Surrogate-model predictions for materials that may not exist (not first-principles results):

When the (0001) surface of GdNi2Ge3 (P6/mmm) is calculated with ML-r2SCAN meta-GGA, the surface energy per unit area is 1.3 J/m2.

We ran ML-r2SCAN meta-GGA on orthorhombic Sc$_{13}$Mn$_2$Bi$_6$PC$_5$ (Cmcm) and found that its ω$_p$ is 1.7 eV.

When a lithium-for-strontium substitution in tetragonal Sr$_2$CaMoO$_6$ (I4/m) (at the defect's most favorable μ limit) is calculated with ML-r2SCAN with HSE06 band edges (remark: further charges may be stable), the formation energy with the Fermi level at midgap is 1.5 eV.

When the Ti(10$\bar{1}$1)/h-BN monolayer contact is calculated with ML-r2SCAN+rVV10, the ideal work of separation (unrelaxed) is 1.9 J/m2.

We ran ML-r2SCAN+rVV10 with HSE06 band edges on P-4m2 InGaSb2(100) [zincblende (110)] on Fm-3m Cs2PbCl6(100) and found that its VBO (InGaSb$_2$ − Cs$_2$PbCl$_6$) is 2.3 eV.

When TiAl(101) bonded to Y$_2$Si$_2$O$_7$(110) is calculated with ML-r2SCAN+rVV10 with HSE06 band edges, the electron barrier height is 1.8 eV.

We ran an ML model of a dielectric-dependent hybrid with spin–orbit coupling on LaScO3/LaYO3 on LaScO3(001) (remark: this method failed a lab check) and found that its VBO (LaScO$_3$ − LaYO$_3$) is 0.1 eV.

We ran ML-r2SCAN+rVV10 on cubic CuAlCr$_4$Se$_8$(110) (F$\bar{4}$3m) and found that its ionisation energy is 5.4 eV.

When rhombohedral CoSiF$_6$ (cobalt fluorosilicate) (R$\bar{3}$) is calculated with ML-r2SCAN+U, the modulus of rigidity is 37 GPa.

We ran ML-r2SCAN meta-GGA on cubic SrZn$_3$Sn$_4$O$_{12}$ (Im$\bar{3}$) (evaluated at temperature T = 300 K) and found that its lattice thermal conductivity κ$_{pure}$ of isotopically pure material is 6 W m⁻¹ K⁻¹.

We ran ML-r2SCAN meta-GGA on a MoTa electrode on HfO$_2$ (remark: a learned potential made the glass) and found that its work of separation W$_{sep}$ without relaxation is 3.0 J/m2.

When YGaO3 (Pcca) is calculated with ML-r2SCAN+rVV10, the bulk elastic modulus is 148 GPa.